Rough figures, taken from calculations and perturbed at random

[approximate HSE06 hybrid DFT] HfO2 (Pca21), C on O's site next to a vacancy of O: binding energy (positive if they attract) (C_O(-2) + v_O(0) → C_O–v_O(-2)) = 0.36 eV